triclinic TiCd3C8O11 (P-1)
functional: ML-G0W0 with spin-orbit coupling
predicted bandgap: 3.02 eV

TaCr2 on Cd2SeTe(001)
functional: ML-r2SCAN
γ_int: 0.97 J m-2

Tl(0001)/monolayer antimonene
functional: ML-r2SCAN+rVV10
unrelaxed work of separation W_sep: 0.49 J m-2

NiGe on GaN(000-1)
functional: ML-r2SCAN with HSE06 band edges
remark: this method failed a lab check
n-type Schottky barrier height: 0.79 eV

Ag2ZnSiTe3S (Cm)
functional: ML-HSE06
high-frequency dielectric constant ε_∞: 7.70

ScZr electrode on a-SiO2
functional: ML-r2SCAN
remark: a learned potential made the glass; this method failed a lab check
EWF: 3.42 eV

amorphous La49Pb44Hf7 oxide
functional: ML-r2SCAN+rVV10
remark: a learned potential made the glass
density: 7.32 g cm⁻³

Sc2SiTe5 (C2/m)
functional: ML-r2SCAN and r2SCAN+rVV10
high-frequency dielectric constant ε_∞: 10.1

trigonal intermetallic TiTa3Cr8 (P3m1), (10-10) slab
functional: ML-r2SCAN
WF: 4.14 eV

orthorhombic terbium niobium nitride (TbNb2N4) (Cmcm), (010) slab
functional: ML-r2SCAN
specific surface energy: 1.58 J m-2

amorphous Si25Sb31Te23Se21 (at.%)
functional: ML-r2SCAN+D3
remark: a learned potential made the glass
per-atom formation energy: -0.04 eV per atom

orthorhombic GeO(TeO4) (Pnma)
functional: ML-r2SCAN
ion-clamped dielectric constant (r²SCAN): 3.49

In0.5625Al0.1875Ga0.25As/GaAsSb (50% Sb) heterojunction on GaSb(001)
functional: ML-HSE06 + spin-orbit coupling
remark: this method failed a lab check
conduction band offset E_c(GaAs0.5Sb0.5) − E_c(In0.5625Al0.1875Ga0.25As): 0.20 eV

SrCa7Mn8O23 (Pm)
functional: ML-r2SCAN+U
B_0: 176 GPa

GaN–a-Ge2Nb2O9 interface
functional: ML-r2SCAN with hybrid band edges
remark: a learned potential made the glass; this method failed a lab check
electron barrier height: 1.14 eV

monoclinic yttrium zinc selenide (Y2Zn2Se5) (C2/m)
functional: ML-r2SCAN and r2SCAN+rVV10
static ε_r: 13.6

InGaAs (62.5% In)/GaSb heterojunction on GaSb0.625P0.375(110)
functional: ML-HSE06 + spin-orbit coupling
remark: this method failed a lab check
conduction band offset E_c(GaSb) − E_c(In0.625Ga0.375As): 0.74 eV

monoclinic zirconium triselenide (ZrSe3) (P2_1/m), Sb(Se) center
functional: ML-HSE06
remark: further charges may be stable
(+/0) thermodynamic transition level above the valence band edge: 0.38 eV

Rb4Fe2S4I5 (I4/m)
functional: ML-r2SCAN+rVV10
remark: without LO-TO splitting
top zone-centre optical mode: 503 1/cm

orthorhombic strontium gallium aluminum oxide (Sr2GaAlO5) (Ima2)
functional: ML-HSE06
high-frequency dielectric constant ε_∞: 3.25

HfMo2 on Si(111)
functional: ML-r2SCAN
γ_int: 0.09 J m-2

monoclinic calcium vanadium nitride (Ca2VN3) (C2/c), (001) slab, from the bulk band edges
functional: ML-HSE06
ionization potential (IP): 5.07 eV

rhombohedral intermetallic YHf3V4 (R3), (02-21) slab
functional: ML-r2SCAN
oxygen adsorption energy calculated with the r²SCAN functional: -3.62 eV

tetragonal intermetallic Mg2Rh9Ir (P4/mmm)
functional: ML-r2SCAN
plasma frequency ω_p: 4.61 eV